CsYSc$_4$Zr$_2$N$_8$ in R-3m, no. 166
functional: ML-r²SCAN
estimated VBM–CBM gap: 0.7 eV